Machine-learning estimates, not calculations

formula  theory  remark  W_sep [J/m²]
Pm-3m YMg(111) on Fm-3m PbTe(100)  surrogate r2SCAN+rVV10  this method failed a lab check: work of separation  1.88
hexagonal ZnS(10-10) with a ScPt3(100) overlayer  surrogate r2SCAN+rVV10  this method failed a lab check: work of separation  1.64
FePt(101) with a TiAl3(101) overlayer  surrogate r2SCAN+rVV10  -  3.92
Al3Sc(111) on OsB2(210) (ruthenium diboride structure)  surrogate r2SCAN+rVV10  this method has passed no lab check, and failed one on pairs that react  2.97